Neural-network predictions for possibly hypothetical materials

monolayer ZrSe3 on VS2 by ML-r2SCAN+rVV10 with HSE06 band edges (remark: this method failed a lab check) => n-SBH 0.9 eV
a-La2O3-ZrO2 (molar ratio 86.9:13.1) by ML-r2SCAN with HSE06's shift (remark: a learned potential made the glass; this method failed a lab check) => estimated Tauc optical gap 4.9 eV
a-SiO2-Al2O3-TiO2 (molar ratio 56.5:17.6:25.9) by ML-HSE06 hybrid DFT (remark: a learned potential made the glass) => estimated E_gap (incl. tail states) 4.4 eV
Ag2GaAlO4 in Pnnm by ML-r2SCAN meta-GGA => formation energy -1.8 eV per atom
orthorhombic Bi3PaLa4Ba3O16 in Imma, #74 by ML-r2SCAN meta-GGA => formation energy -2.9 eV per atom
orthorhombic Sn4BaS5 in Immm, #71 by ML-r2SCAN+rVV10 => K0 52 GPa
tetragonal V5CdRb4O15Cl in P4, #75 by ML-r2SCAN meta-GGA => effective mass (holes) 8 m_0
ScP–ZnO (10-10) interface by ML-r2SCAN meta-GGA => interface energy E_int -1.3 J m⁻²
cubic AlOsReNb in F-43m, #216 by ML-r2SCAN meta-GGA => formation energy -0.4 eV per atom
orthorhombic Sc2Ba2Te5 in Immm, #71 by ML-r2SCANh (remark: without LO-TO splitting) => top zone-centre optical mode 261 cm⁻¹
P63/mmc Nb4AlC3(0001) on F-43m CdS(110) by ML-r2SCAN+rVV10 with HSE06 band edges (remark: this method failed a lab check) => n-SBH -0.1 eV
monoclinic ordered CuBSe1.5S0.5 in C2, #5 by ML-HSE06 hybrid DFT => estimated band gap Eg 2.4 eV
cubic HfOS in P213, #198, aluminum on the hafnium site, in the growth regime where the defect forms most readily by ML-r2SCAN with HSE06 band edges (remark: further charges may be stable) => formation energy (EF = Eg/2) 1.8 eV
orthorhombic Cu2YNdTe2S2 in Pnma, #62, (110) surface plane by ML-r2SCAN+rVV10 (remark: 4f levels left out) => IP 5.0 eV
tetragonal GaLiSe2 in P-4m2, #115 by ML-r2SCAN and r2SCAN+rVV10 => static dielectric constant ε0 8
orthorhombic Ni3Co4Ge8 in Pmm2, #25 by ML-r2SCAN meta-GGA => intraband plasma frequency 3.7 eV
triclinic SrSbTe2F in P-1, #2 by ML-r2SCAN+rVV10 (remark: without LO-TO splitting) => top zone-centre optical mode 286 cm⁻¹
rhombohedral PtNi3Ca2 in R-3m, #166 by ML-r2SCAN meta-GGA => intraband plasma frequency 3.5 eV
BaCa3S4 in P4/mmm, (103) surface, from the bulk band edges by ML-r2SCAN+rVV10 => IP 4.6 eV
a-ZrO2-MgO (molar ratio 87:13) by ML-r2SCAN+rVV10 (remark: a learned potential made the glass) => Young's modulus (Y) 139 GPa
monoclinic YCaSiO4F in C2/c, #15, boron on the silicon site, in the growth regime where the defect forms most readily by ML-r2SCAN with HSE06 band edges (remark: further charges may be stable) => formation energy (EF = Eg/2) 0.5 eV
monoclinic Al2Na2Se3 in C2/m, #12 by ML-r2SCAN meta-GGA => ε∞ (r2SCAN) 4.9
amorphous Si73W15Ca12 oxide by ML-r2SCAN with HSE06's shift (remark: a learned potential made the glass; this method failed a lab check) => estimated Tauc optical gap 4.8 eV
hexagonal BN (0001) with an orthorhombic Y3Ge5 (010) overlayer by ML-r2SCAN+rVV10 with HSE06 band edges (remark: this method failed a lab check) => n-SBH 1.8 eV